Calculated results with some random noise added

formula  symmetry  system  theory  remark  result
zinc-blende ZnS  -  interstitial copper (Cu$_{i}$) diffusion, charge state +1  approximate DFT (r2SCAN)  -  migration barrier (in all three dimensions) 0.13 eV
bixbyite scandium oxide  -  diffusion of the Ga$_{Sc}$-Va$_{Sc}$ complex, charge state -3  approximate DFT (r2SCAN)  -  migration barrier (in all three dimensions) 2.19 eV
4H-silicon carbide  -  diffusion of the Sb$_{Si}$-Va$_{Si}$ complex, charge state -2, unpaired electrons: 1  approximate hybrid DFT (HSE06)  -  migration barrier (at least along [1 2 0]) 2.69 eV
BeO  P63mc  Li migration by the interstitial mechanism, wurtzite, charge +1  approximate DFT (r2SCAN)  -  migration barrier (within the (0 0 1) plane) 1.14 eV
β-gallium oxide  -  interstitial copper (Cu$_{i}$) diffusion, charge state +2, unpaired electrons: 1  approximate DFT (r2SCAN)  -  migration barrier (along [0 1 0]) 0.14 eV
silicon  -  interstitial carbon (C$_{i}$) diffusion, charge state 0  approximate hybrid DFT (HSE06)  -  migration barrier (in all three dimensions) 0.79 eV
nickel  -  interstitial boron (B$_{i}$) diffusion  approximate DFT (r2SCAN)  -  migration barrier (in all three dimensions) 1.14 eV
indium phosphide  -  interstitial tungsten (W$_{i}$) diffusion, charge state +1, unpaired electrons: 1  approximate DFT (r2SCAN)  The search reached its limit of time before it had tried every likely hop, so a lower path is likelier than usual; If the spin changes on the way, to 3 unpaired electrons, the barrier in r2SCAN could be as low as 0.95 eV; If the spin changes on the way, to 3 unpaired electrons, the barrier in HSE06 could be as low as 0.78 eV  migration barrier (in all three dimensions) 1.09 eV
bulk 2H-molybdenum disulfide  -  interstitial chromium (Cr$_{i}$) diffusion, charge state +1, unpaired electrons: 5  approximate DFT (r2SCAN)  -  migration barrier (within the (0 0 1) plane) 0.85 eV
ordered zinc-blende In$_{0.5}$Ga$_{0.5}$As  -  interstitial bromine (Br$_{i}$) diffusion, charge state +1  approximate hybrid DFT (HSE06)  -  migration barrier (within the (0 0 1) plane) 1.44 eV
ZrO2  P21/c  Li migration by the interstitial mechanism, monoclinic, charge +1  approximate hybrid DFT (HSE06)  -  migration barrier (within the (1 0 0) plane) 1.09 eV
rutile germanium dioxide  -  interstitial molybdenum (Mo$_{i}$) diffusion, charge state +2, unpaired electrons: 2  approximate DFT (r2SCAN)  -  migration barrier (along [0 0 1]) 1.65 eV